Estimates, from a fitted model

For each compound: ML-estimated formation enthalpy [eV/at.]; ML-estimated melting point [K]; ML-estimated room-temperature thermal conductivity [W/(m K)]
B₂Br₈Sr: -1.16 452 0.66
Ir₃Mg: -0.22 1969 35.1
fcc H₃Pr: -0.60 1370 4.55
Cl₄PdRb₂: -1.65 753 1.15
BiI₀.₆Br₀.₄: -0.38 636 0.58
PrH₁.₇Mn₀.₂: -0.62 1267 3.30
AgCS₂: 0.06 669 0.92
BaO₃Tc: -2.46 2117 5.3
AuI₂: -0.05 607 1.08
RbIBr2: -1.12 522 0.500
AuCd2: -0.15 762 98
Cs₈Ir₂O₉Pd: -1.35 1021 0.91
Co5.71Mo7.29: -0.03 1636 12.8
AlHg₂: -0.05 517 29.0
NZr₃: -1.07 2183 13.3
Os₁₂P₅ [R3]: -0.16 2105 12.1
VP0.2075Au0.6225: -0.30 1594 3.21
EuO₄Sb: -2.57 1839 6.2
FeO₈RbS₂: -1.77 1002 3.20
Si₀.₇₆Ge₀.₂₄: -0.05 1437 54
Br₆CaK₂Zn: -1.92 802 0.56
CS: 0.37 217 7.1
As₂CdH₂O₇: -1.38 881 2.39
Fe₁.₃₈Ti₁.₆₂O₄: -2.58 1719 3.77